Estimated by a model fitted to DFT

| formula | functional | remark | ideal work of separation (W_sep) [J m⁻²] |
|---|---|---|---|
| cubic FeRh(100) on tetragonal TlInSe2(211) | surrogate r²SCAN+rVV10 | this method failed a lab check: work of separation | 2.33 |
| bcc W(110) on tetragonal Rb2HgO2(101) | surrogate r²SCAN+rVV10 | this method failed a lab check: work of separation | 0.27 |